Predictions of a model fitted to DFT for possibly hypothetical materials (not simulated directly).

With ML-r²SCAN, we obtain for hexagonal ordered LiGaSe1.5S0.5 (space group P63/mcm, no. 193) (at 300 kelvin) a median free path (heat carriers) of 39 nm.
With ML-r²SCAN, we obtain for monoclinic PtCeSr2S6 (space group C2/m, no. 12) an estimated gap slope with log volume of -0.68 eV.
With ML-r²SCAN, we obtain for tetragonal SnCaP2 (space group I-42d, no. 122) a largest harvesting figure of 24.92 GPa.
With ML-r²SCAN, we obtain for Nb6Zn2Ag3Au6 (space group C2/m) a width of hyperbolic range of 0.000 eV.
With ML-r2SCAN+rVV10 shifted to the HSE06 gap, we obtain for C16H20NiMo6N6O22 (space group P-1) a refractive index at long wavelengths of 1.98.
Calculations on monoclinic Mo2BaO4 (space group P21/c, no. 14) with ML-r2SCAN+U yield an elastic constant (C12) of 88 GPa.
With ML-r²SCAN, we obtain for triclinic CoZn2Mn3Sr2Ge4 (space group P-1, no. 2) a lowest plasma frequency of 1.00 eV.
With ML-r²SCAN, we obtain for cubic Pd7IrAlSc4Mg6 (space group F-43m, no. 216) a Debye temperature of 295 K.
With ML-r²SCAN, we obtain for trigonal ScMg2KS4 (space group P-3m1, no. 164) a vibrational free energy (100 K) of 38.7 meV/atom.
With ML-r2SCAN+U+rVV10, we obtain for triclinic CrSc7K8F48 (space group P-1, no. 2) (at 300 kelvin) a frequency below which heat is carried (90%) of 248 cm-1.
Calculations on orthorhombic AlScMgSe4 (space group Imma, no. 74) with ML-r²SCAN yield a birefringence of 0.052.
With ML-r2SCAN+rVV10 shifted to the HSE06 gap, we obtain for tetragonal Ca4Sb2O (space group I4/mmm, no. 139) an efficiency of an ideal solar cell 0.5 μm thick by direct absorption of 18.0 %.
With ML-r²SCAN, we obtain for Ta5W4Ir (space group P4/mmm) a volume of 16.6 Å³/atom.
With ML-HSE, we obtain for a hydrogen interstitial defect in monoclinic MoMgO4 (space group C2/m, no. 12) (remark: further charges may be stable) a transition level below conduction band (0/-1) of 0.39 eV.
Calculations on ScGeMoO6 (space group P42nm) with ML-r2SCAN+U yield an elastic constant (C12) of 197 GPa.
Calculations on hexagonal CdAuZr (space group P-6m2, no. 187) with ML-r²SCAN yield an interband ε2 (3 eV) of 11.2.
Calculations on orthorhombic HgRa2P2 (space group Ibam, no. 72) with ML-r2SCAN+rVV10 yield an electron mass (along c) of 0.32 m_e.
With ML-r²SCAN, we obtain for tetragonal InCoLa2C (space group P4/mmm, no. 123) a bulk over shear modulus of 2.08.
With ML-r²SCAN, we obtain for orthorhombic Au6VZr5 (space group Immm, no. 71) a states at the Fermi level of 0.74 per eV per atom.
Calculations on the interface between Sr(001) and IrSi(011) (MnP type) with ML-r2SCAN+rVV10 (remark: this method failed a lab check) yield a work of adhesion (at most twice the metal's surface energy) of 0.83 J/m².
With ML-r2SCAN+rVV10, we obtain for triclinic IBr3 (space group P-1, no. 2) an estimated least direct gap slope with log volume of 0.95 eV.
With ML-r2SCAN+rVV10, we obtain for orthorhombic Sn2H16IBrN6 (space group Imm2, no. 44) a hole density of states mass of 4.8 m_e.
Calculations on YCu3Ge2 (space group Pmmn) with ML-r²SCAN yield a permittivity at 633 nm (ε1) of 0.3.
Calculations on monoclinic Ru5Hg (space group C2/c, no. 15) with ML-r²SCAN yield an elastic constant (C44) of 84.2 GPa.
With ML-r²SCAN, we obtain for orthorhombic Li4CaB2O6 (space group Pnnm, no. 58) a Poisson ratio of 0.284.
With ML-r2SCAN+rVV10, we obtain for monoclinic C10H18CaF2N2O4 (space group P21/c, no. 14) an elastic constant (C33) of 34 GPa.
With ML-r2SCAN shifted to the HSE06 gap, we obtain for orthorhombic MnCaBaTe3 (space group Cmcm, no. 63) an onset of direct absorption at 10 per μm of 3.04 eV.
Calculations on monoclinic ScAgYNaO4 (100) (space group P21/m, no. 11) with ML-r²SCAN yield a tensile surface stress averaged over directions of 0.12 N/m.
Calculations on orthorhombic GaV5C2 (space group Immm, no. 71) with ML-r²SCAN yield an absorption of a small sphere in water (700 to 1350 nm) of 4.29 μm²/μm³.
With ML-r2SCAN+rVV10, we obtain for P3112 V6C5(0001) on P63/mmc Co(10-10) a contact potential of 0.70 eV.
Calculations on orthorhombic Al2Zr5Ca (space group Pbam, no. 55) with ML-r²SCAN yield a plasmonic quality −ε1/ε2 at 633 nm of 0.15.
Calculations on Mg21AlZn7InS30 (space group Cm) with ML-r²SCAN yield a largest longitudinal g of 88 mV m/N.